Surrogate-model predictions

Q: What does ML-estimated r²SCAN+rVV10 give for the cubic RhSi(110)/orthorhombic LaYO<sub>3</sub>(100) interface (remark: this method failed a lab check: work of separation)?
A: The ideal work of separation (W<sub>sep</sub>) is 1.54 J/m².

Task: estimate the ML-estimated r²SCAN+rVV10 result for the trigonal Ti<sub>2</sub>O(01-11)/orthorhombic RuB<sub>2</sub>(110) interface.
Answer: ideal work of separation (W<sub>sep</sub>) 4.06 J/m²

Task: estimate the ML-estimated r²SCAN+rVV10 result for the rhombohedral PdCoO<sub>2</sub>(0001)/fcc Th(100) interface.
Answer: ideal work of separation (W<sub>sep</sub>) 5.53 J/m²

Q: What does ML-estimated r²SCAN+rVV10 give for Ag(001) on Cu2O(111) (cuprite structure) (remark: this method failed a lab check: a work of adhesion's change between two substrates)?
A: The separation work is 1.68 J/m².

Task: estimate the ML-estimated r²SCAN+rVV10 result for the rock-salt TbAs(100)/orthorhombic Sr<sub>2</sub>Sn(001) interface (remark: this method failed a lab check: work of separation).
Answer: ideal work of separation (W<sub>sep</sub>) 0.91 J/m²

Task: estimate the ML-estimated r²SCAN+rVV10 result for I41md TaP(101) on I4/mmm Na2HgO2(001) (remark: this method failed a lab check: work of separation).
Answer: ideal work of separation (W<sub>sep</sub>) 1.2 J/m²

Q: What does ML-estimated r²SCAN+rVV10 give for the columbite MgNb<sub>2</sub>O<sub>6</sub>(100)/monoclinic YTaO<sub>4</sub>(001) interface?
A: The ideal work of separation (W<sub>sep</sub>) is 1.2 J/m².

Q: What does ML-estimated r²SCAN+rVV10 give for the orthorhombic IrSi(101)/bcc Na(100) interface?
A: The ideal work of separation (W<sub>sep</sub>) is 1.53 J/m².

Task: estimate the ML-estimated r²SCAN+rVV10 result for P63/mmc Ti2InN(0001) on Pm-3n V3Sn(100).
Answer: ideal work of separation (W<sub>sep</sub>) 4.08 J/m²

Task: estimate the ML-estimated r²SCAN+rVV10 result for Fm-3m SnF3(100) on P212121 BeO2H2(011).
Answer: ideal work of separation (W<sub>sep</sub>) 0.53 J/m²

Task: estimate the ML-estimated r²SCAN+rVV10 result for Pm-3m HfIr3(100) on Fm-3m Pd(110).
Answer: ideal work of separation (W<sub>sep</sub>) 4.8 J/m²

Task: estimate the ML-estimated r²SCAN+rVV10 result for P4/nmm BiOI(001) on Pnma Sb2Se3(101).
Answer: ideal work of separation (W<sub>sep</sub>) 0.17 J/m²

Task: estimate the ML-estimated r²SCAN+rVV10 result for Y(0001) on a X1 oxyorthosilicate-type La<sub>2</sub>SiO<sub>5</sub>(−101) substrate (remark: this method failed a lab check: a work of adhesion's change between two substrates).
Answer: separation work 1.49 J/m²

Q: What does ML-estimated r²SCAN+rVV10 give for the SiO<sub>2</sub>(001) [I-42d]/anti-Ruddlesden–Popper Ca<sub>4</sub>Bi<sub>2</sub>O(001) interface?
A: The ideal work of separation (W<sub>sep</sub>) is 2.06 J/m².

Q: What does ML-estimated r²SCAN+rVV10 give for Rh(001) on a rock salt-type ZrC(110) substrate (remark: this method has passed no lab check, and failed one on pairs that react)?
A: The separation work is 5.16 J/m².

Q: What does ML-estimated r²SCAN+rVV10 give for Pm-3m YbHg(110) on P4/mmm TaRu(110)?
A: The ideal work of separation (W<sub>sep</sub>) is 2.87 J/m².

Task: estimate the ML-estimated r²SCAN+rVV10 result for the SiC(100) [F-43m]/hexagonal BN(0001) interface.
Answer: ideal work of separation (W<sub>sep</sub>) 1.31 J/m²

Task: estimate the ML-estimated r²SCAN+rVV10 result for Pt<sub>3</sub>Sn(111) on a matlockite-type LaOCl(001) substrate (remark: this method failed a lab check: a work of adhesion's change between two substrates).
Answer: separation work 0.46 J/m²

Task: estimate the ML-estimated r²SCAN+rVV10 result for the A15 Nb<sub>3</sub>Au(100)/orthorhombic Na<sub>3</sub>AgO<sub>2</sub>(001) interface (remark: this method failed a lab check: work of separation).
Answer: ideal work of separation (W<sub>sep</sub>) 1.93 J/m²

Task: estimate the ML-estimated r²SCAN+rVV10 result for W(110) on an anti-rutile-type Ti<sub>2</sub>N(101) substrate (remark: this method has passed no lab check, and failed one on pairs that react).
Answer: separation work 3.72 J/m²

Task: estimate the ML-estimated r²SCAN+rVV10 result for the cubic SrMg(110)/orthorhombic TiGe<sub>2</sub>(111) interface.
Answer: ideal work of separation (W<sub>sep</sub>) 1.9 J/m²

Task: estimate the ML-estimated r²SCAN+rVV10 result for the orthorhombic NbB(111)/monoclinic Pb<sub>2</sub>O<sub>3</sub>(10-2) interface (remark: this method failed a lab check: work of separation).
Answer: ideal work of separation (W<sub>sep</sub>) 3.3 J/m²

Task: estimate the ML-estimated r²SCAN+rVV10 result for the hexagonal Ru<sub>7</sub>B<sub>3</sub>(10-10)/orthorhombic BaI<sub>2</sub>(001) interface (remark: this method failed a lab check: work of separation).
Answer: ideal work of separation (W<sub>sep</sub>) 1.13 J/m²

Task: estimate the ML-estimated r²SCAN+rVV10 result for the cubic ZrRh<sub>3</sub>(100)/oP<sub>10</sub>-CrB<sub>4</sub>(101) interface.
Answer: ideal work of separation (W<sub>sep</sub>) 4.78 J/m²

Task: estimate the ML-estimated r²SCAN+rVV10 result for the rhombohedral Bi(0001)/C15 ZrW<sub>2</sub>(111) interface.
Answer: ideal work of separation (W<sub>sep</sub>) 2.84 J/m²

Task: estimate the ML-estimated r²SCAN+rVV10 result for the tetragonal TiGa<sub>3</sub>(112)/orthorhombic NaAlF<sub>4</sub>(010) interface (remark: this method failed a lab check: work of separation).
Answer: ideal work of separation (W<sub>sep</sub>) 0.26 J/m²

Task: estimate the ML-estimated r²SCAN+rVV10 result for Pm-3m HfRu(110) on I-4 Zr3Te(110).
Answer: ideal work of separation (W<sub>sep</sub>) 3.8 J/m²

Q: What does ML-estimated r²SCAN+rVV10 give for the cubic Fe<sub>4</sub>N(110)/orthorhombic FeP<sub>2</sub>(010) interface (remark: this method failed a lab check: work of separation)?
A: The ideal work of separation (W<sub>sep</sub>) is 3.24 J/m².

Task: estimate the ML-estimated r²SCAN+rVV10 result for P21/m Nb2Se3(10-1) on P21/m Ta2Se3(10-1).
Answer: ideal work of separation (W<sub>sep</sub>) 0.69 J/m²

Task: estimate the ML-estimated r²SCAN+rVV10 result for the rhombohedral LiPb(10-11)/orthorhombic Nb<sub>2</sub>C(100) interface.
Answer: ideal work of separation (W<sub>sep</sub>) 2.5 J/m²

Q: What does ML-estimated r²SCAN+rVV10 give for the rutile RuO<sub>2</sub>(110)/tetragonal Dy<sub>2</sub>O<sub>2</sub>Te(101) interface (remark: this method failed a lab check: work of separation)?
A: The ideal work of separation (W<sub>sep</sub>) is 1.83 J/m².

Task: estimate the ML-estimated r²SCAN+rVV10 result for P213 RuSi(110) on F-43m LiZnP(110).
Answer: ideal work of separation (W<sub>sep</sub>) 1.58 J/m²